Approximate values from a learned model (not simulated directly).

(001) Hf<sub>11</sub>LiTl<sub>3</sub>Te<sub>24</sub> surface in P-1, No. 2
functional: ML-r2SCAN+rVV10
ionization potential: 4.70 eV

SnCdSbP in Cc, No. 9, sulfur substituting for phosphorus (SP), under the most favorable growth conditions for the defect
functional: ML-r2SCAN+rVV10 with HSE06 band edges
remark: further charges may be stable
defect formation enthalpy with the Fermi energy at midgap: 0.89 eV

(101) Ga<sub>7</sub>ScAg<sub>16</sub>B<sub>8</sub>Se<sub>32</sub> surface in I-4, No. 82
functional: ML-r²SCAN
specific surface energy: 0.29 J/m²

amorphous Sb15As9Se62S14
functional: ML-r2SCAN+rVV10
remark: a learned potential made the glass
Young's modulus: 15.4 GPa

BaLa2Cu3NiIr3 in I4/mmm, (001) surface
functional: ML-r²SCAN
workfunction: 1.77 eV

NiSrO<sub>2</sub> in Pmmm, No. 47
functional: ML-HSE06
predicted energy gap: 2.35 eV

Fe<sub>2</sub>Ca in Fd-3m, No. 227
functional: ML-r2SCAN, quasi-harmonic to first order
r²SCAN orientation-averaged coefficient of linear thermal expansion at room temperature: 17.1 10⁻⁶/K

Zn<sub>2</sub>RbP<sub>9</sub> in P1, No. 1, arsenic substituting for phosphorus (AsP), under the most favorable growth conditions for the defect
functional: ML-r2SCAN with HSE06 band edges
remark: further charges may be stable
defect formation enthalpy with the Fermi energy at midgap: 0.04 eV